Surrogate-model predictions

At the ML-estimated HSE level, a Hf vacancy next to a Cr interstitial in o-hafnia (Pca21) (remark: shallow levels aren't counted) shows a transition level above valence band (0/-1) of 1.98 eV.